# Learned estimates of DFT results for possibly hypothetical materials

BiCrTeO6 (P-31c), Cr and Te on each other's sites, charge: 0 | ML-r2SCAN+U | energy to exchange two nearby atoms: 2.3 eV
a-(SiO2)0.49(TiO2)0.37(ZrO2)0.14 | ML-r2SCAN+rVV10 (remark: a learned potential made the glass) | density: 3.1 g/cm³
Mg2Zn4Ge3S12 (#1) | ML-r2SCAN+rVV10 | hole mass: 1.6 m_e
Sr2MgGe2Pt2(011) surface (#11) | ML-r2SCAN | work function: 2.6 eV
Y3BAl3Sn2 (P-62m), neutral Sn vacancy, Sn-rich | ML-r2SCAN | formation energy: 1.5 eV
a-Si0.73Hf0.27O1.085N0.61 | ML-r2SCAN with HSE06's shift (remark: a learned potential made the glass; this method failed a lab check) | estimated Tauc gap: 4.4 eV
a-Ta0.8Zn0.2O2.2/GaN gate stack | ML-r2SCAN with hybrid band edges (remark: a learned potential made the glass; this method failed a lab check) | electron barrier: 1.4 eV
NaCrN2 (I-42d), (111) surface | ML-r2SCAN | surface energy: 0.9 J/m²